## Al$_2$La$_{12}$Se$_5$S$_5$ (Amm2)
ML-r2SCAN+rVV10 results
σ$_{abs}$/V for a small spherical nanoparticle in water at λ = 700–1350 nm: 11.4 μm²/μm³

## CaPtGe2 (Cmcm)
ML-DFT (r2SCAN) results
imaginary part of the dielectric constant due to interband transitions at 0.75 eV: 30.2

## TiZnY$_2$O$_6$ (P2$_1$/c)
ML-r2SCAN+U results
largest gap in the vibrational density of states (VDOS): 27 cm⁻¹

## RuInMnScY$_2$C$_3$ (P4mm)
ML-DFT (r2SCAN) results
imaginary part of the dielectric constant due to interband transitions at 3 eV: 11.2

## Bi$_3$K$_4$Cs$_4$P (P2$_1$)
ML-r2SCAN+rVV10 results
Young's modulus: 15.7 GPa

## NbUKO$_6$ (P2$_1$/c)
ML-DFT (r2SCAN) results
SOC-corrected formation energy: -3.07 eV per atom

## AlCr$_2$ (P$\bar{3}$m1)
ML-DFT (r2SCAN) results
atomization energy per atom with SOC: 3.70 eV per atom

## BiMn$_2$Te (P4/nmm)
ML-DFT (r2SCAN) results
elastic stiffness C44: 9.0 GPa

## Sn$_3$Ca$_{14}$Se$_{12}$ (P2$_1$/c)
ML-r2SCAN+rVV10 results
estimated smallest same-k valence-to-conduction gap with SOC: 0.58 eV

## Pd$_6$CsS$_2$ (P$\bar{3}$)
ML-DFT (r2SCAN) results
crystal binding energy relative to isolated atoms: 3.80 eV per atom

## Mo$_8$Ir$_3$ (C2/m)
ML-DFT (r2SCAN) results
bulk modulus: 306 GPa

## Zn$_2$HgSe$_3$ (Cc), (010) face
ML-r2SCAN+rVV10 results
estimated energy gap at the surface: 0.85 eV